Approximate values from a learned model for possibly hypothetical materials:

1L α-In2Se3 (octahedral In down) supported on VS2; ML-r2SCAN+rVV10; unrelaxed interfacial cleavage energy 0.25 J/m2
1L PbI2 supported on Mo(111); ML-r2SCAN+rVV10; unrelaxed interfacial cleavage energy 0.74 J/m2